A fitted model's guesses for known or invented materials.

When orthorhombic SbN2F5 (Immm) is calculated with ML-r²SCAN and r²SCAN+rVV10, the double refraction is 0.066.

When orthorhombic KS2 (Pnnm) is calculated with ML-HSE06, the double refraction is 0.232.